Rough figures, taken from calculations and perturbed at random

[approximate HSE06] InGaZnO4 (space group P2/m), nearest-neighbour pair of one Ga atom in place of a host Zn atom and O at an interstitial site, an ordered alloy: transition level above valence band (+1/-1) = 2.03 eV
[approximate HSE06] α-Al2O3, H_i interstitial beside the O vacancy (remark: the atom fills the vacancy): thermodynamic charge transition level (+1/-1) from the valence band = 6.97 eV
[approximate HSE06] 4H-SiC (space group P63mc), substitutional Ge on the Si site as a nearest neighbour of the O_i defect: ε(0/-2) above the valence band maximum = 2.44 eV
[approximate HSE06] o-HfO2 (space group Pca21), indium replacing a hafnium atom (remark: some electrons of In_Hf(-3) may be the host's own; the host may rearrange around In_Hf(-3)): transition level above valence band (-1/-3) = 5.38 eV
[approximate HSE06] monoclinic ZrO2, Sc atom occupying a Zr site next to an extra, interstitial H atom: ε(+1/0) − E_V = 0.09 eV
[approximate HSE06] 2H-AlN, 1NN complex of a single Ca atom replacing Al with the V_N defect: energy of the +2/+1 transition above the valence band top = 1.54 eV
[approximate HSE06] fluorite CaF2, substitutional Y on the Ca site as a nearest neighbour of substitutional La on the Ca site (remark: the host may rearrange around La_Ca–Y_Ca(0); the host may rearrange around La_Ca–Y_Ca(-1)): thermodynamic charge transition level (0/-1) from the valence band = 7.99 eV
[approximate HSE06] HfZrO4 (space group Pc), C_O-H_i complex, an ordered alloy: transition level for +1/-1 relative to the VBM = 2.96 eV
[approximate HSE06] α-quartz SiO2, complex of P substituting for Si and a Zr_Si substitution (remark: the host may rearrange around P_Si–Zr_Si(-1)): +1/-1 thermodynamic level (from VBM) = 6.19 eV